{"compound": "bismuth (0001)/molybdenum disilicide (110) (molybdenum disilicide structure)", "method": "ML-r2SCAN+rVV10", "remark": "this method failed a lab check", "reversible work per unit area to separate the interface into two free surfaces [J/m²]": 1.1}
{"compound": "Mo2 Nb1 O16 Y5(010) surface", "space_group": "P2/c", "system": "from the bulk band edges", "method": "ML-HSE06", "ionization potential [eV]": 7.8}
{"compound": "monolayer ZrS3 on Mg(0001)", "method": "ML-r2SCAN+rVV10", "unrelaxed work of separation W_sep [J/m²]": 2.6}
{"compound": "O14 W3 Y6", "space_group": "P1", "method": "ML-r2SCAN", "direction-averaged coefficient of linear thermal expansion (CLTE) at 300 K [ppm/°C]": 6}
{"compound": "BiHoS3", "space_group": "P21/m", "system": "Bi on Ho's site, in the growth that favours it most", "method": "ML-r2SCAN+rVV10 with HSE06 band edges", "remark": "further charges may be stable", "E_form (EF at midgap) [eV]": 0.0}
{"compound": "amorphous HfTaBOxNy (Hf:Ta:B = 87:8:5, O:N = 54:46)", "method": "ML-r2SCAN+rVV10", "remark": "a learned potential made the glass", "Young's modulus [GPa]": 162}
{"compound": "Cs1 Li1 Ni1 O2", "space_group": "C2/m", "method": "ML-HSE06", "predicted VBM–CBM gap [eV]": 3.5}
{"compound": "Ga1 La5 Ni2", "space_group": "I4/mcm", "method": "ML-r2SCAN", "formation enthalpy [eV per atom]": -0.3}
{"compound": "amorphous Si₀.₄₉B₀.₄Ti₀.₁₁O₁.₈", "method": "ML-r2SCAN", "remark": "a learned potential made the glass", "static dielectric constant": 4.3}
{"compound": "Os2 Si2 Sr1(101) surface", "space_group": "I4/mmm", "method": "ML-r2SCAN", "electron work function [eV]": 4.4}
{"compound": "Ba1 C1 O3", "space_group": "Pnma", "method": "ML-r2SCAN", "r2SCAN-BTE orientationally averaged lattice thermal conductivity at 300 K in the isotopically pure limit [W/(m K)]": 2.5}
{"compound": "Cs1 F1 O3 S1(001) surface", "space_group": "P2₁/c", "system": "from the bulk band edges", "method": "ML-r2SCAN", "ionization potential [eV]": 7.3}
{"compound": "amorphous Ge₂₄Se₅₂Si₄Te₂₀", "method": "ML-r2SCAN+D3", "remark": "a learned potential made the glass", "predicted band gap (tail states excluded) [eV]": 1.4}
{"compound": "amorphous Si46Y40Al9Ti5 oxide", "method": "ML-HSE06", "remark": "a learned potential made the glass", "predicted band gap including tail states [eV]": 4.9}
{"compound": "Ca5 Ga2 Sb2 Sc4(110) surface", "space_group": "Pbam", "method": "ML-r2SCAN+rVV10", "surface energy γ [J/m²]": 0.9}
{"compound": "C1 Re4 Ta4", "space_group": "P6₂22", "method": "ML-r2SCAN, quasi-harmonic to first order", "r2SCAN-calculated average linear thermal expansivity at T = 300 K [ppm/°C]": 5}
{"compound": "Ge1 Mg1 Sr1(101) surface", "space_group": "Pnma", "method": "ML-r2SCAN", "electron work function [eV]": 2.5}
{"compound": "indium oxide (110) (Ia-3) on a calcium pyrovanadate (101) (P-1) substrate", "method": "ML-r2SCAN+rVV10", "remark": "this method failed a lab check", "work per unit area to separate the interface into two free surfaces [J/m²]": 1.3}
{"compound": "Hg1 K1", "space_group": "P-1", "method": "ML-PBEsol", "resistivity ρ at 300 K [μΩ·cm]": 47}
{"compound": "P-4m2 Si3Ge(112) [diamond structure (110)] on Fddd Sc2S3(001)", "method": "ML-r2SCAN+rVV10", "remark": "this method failed a lab check", "work per unit area to separate the interface into two free surfaces [J/m²]": 1.4}
{"compound": "Ag₂SiS₃ (001) (P2₁/c) with a palladium (100) (Fm-3m) overlayer", "method": "ML-r2SCAN+rVV10 with HSE06 band edges", "remark": "this method failed a lab check", "n-type Schottky barrier height [eV]": 1.2}
{"compound": "P1 Pt5 Y1(105) surface", "space_group": "P4/mmm", "method": "ML-r2SCAN", "r2SCAN-calculated oxygen adsorption energy ΔE_O [eV]": -0.1}
{"compound": "gadolinium aluminate (100) (Pnma) on a ruthenium aluminide (110) (Pm-3m) substrate", "method": "ML-r2SCAN+rVV10", "remark": "this method failed a lab check", "work per unit area to separate the interface into two free surfaces [J/m²]": 2.1}
{"compound": "amorphous Si₀.₈₅Sc₀.₁₅O₁.₉₂₅", "method": "an ML model of a learned potential", "mass density (ρ) [g/cc]": 2.3}